This document contains no calculations or measurements, only machine-learned estimates of what each named method would give. Some random noise has been added.

Going by estimated r2SCAN, the interface segregation energy for the N interstitial at the Si(111) face beneath a layer of HfGe (remark: an idealized interface) should be -1.51 eV.
Question: For Zn occupying one Ge site at an interface site in the ZrSi/Ge(001) stack (remark: an idealized interface), what is the bulk-to-interface transfer energy (dopant energy at the best interface site minus that in the semiconductor) in estimated r2SCAN? Answer: about -1.3 eV.
Next is an extra Mo atom between lattice sites located at the Si(110)/WB boundary (remark: an idealized interface), where estimated r2SCAN puts the segregation energy (final minus initial energy as the dopant leaves the semiconductor interior for the best interface site) at -2.6 eV.
Estimated r2SCAN interfacial segregation energy for the ZrSi2/Si(110) interface with the Cr_i defect (remark: an idealized interface): -1.96 eV.
For SrSi (relaxed from COD 1538529) on Ge(001) with a single O interstitial at the interface (remark: an idealized interface), we find the estimated r2SCAN energy of segregation (dopant at the optimal interface site minus dopant in the semiconductor) to be -2.61 eV.
According to estimated r2SCAN, the segregation energy (final minus initial energy as the dopant leaves the semiconductor interior for the best interface site) for the Ta interstitial at the interface that Si(001) forms with Ni3Sb (relaxed from COD 1537947) (remark: an idealized interface) equals -2.4 eV.
With exchange and correlation described by estimated r2SCAN, the dopant segregation energy (best interface site relative to the semiconductor interior, negative if the interface is preferred) for a substitutional B atom at the buried interface of amorphous Zr0.9Al0.1O1.95-covered Si(001) (remark: an idealized interface; a learned potential made the glass) is 0.0 eV.
Result for an extra B atom between lattice sites in the interfacial region of LaSi2 (ThSi2 type)/Ge(001) (remark: an idealized interface), estimated r2SCAN level, segregation energy (minimum dopant energy over interface sites minus its energy within the semiconductor): -3.06 eV.
The estimated r2SCAN prediction for the segregation energy (minimum dopant energy over interface sites minus its energy within the semiconductor) of an interstitial Cu atom at the Sr/Si(001) interface (remark: an idealized interface) is -1.4 eV.
The entry for the Al-on-Si substitution where Zr5Ge3 meets Si(001) (remark: an idealized interface) records the estimated r2SCAN dopant segregation energy (best interface site relative to the semiconductor interior, negative if the interface is preferred) as about -2.53 eV.
As for the Y2In/SiGe(001) interface with Pt at an interstitial site (remark: an idealized interface), the energy of segregation (dopant at the optimal interface site minus dopant in the semiconductor) with estimated r2SCAN comes out at -3.5 eV.
Method: estimated r2SCAN; property: segregation energy; structure: VGe2 on SiGe(001) with As at a site normally held by Si at the interface (remark: an idealized interface); value: -1.0 eV.
For reference, the estimated r2SCAN interfacial dopant segregation energy for the Nb interstitial at the Si(001) face beneath a layer of amorphous In0.8Nb0.2O1.7 (remark: an idealized interface; a learned potential made the glass) is -0.6 eV.
Within estimated r2SCAN, the interfacial segregation energy (energy at the preferred interface site, taking the semiconductor interior as zero) for the Zn-on-Si substitution at the interface between TiN and Si(111) (remark: an idealized interface) comes to -2.1 eV.
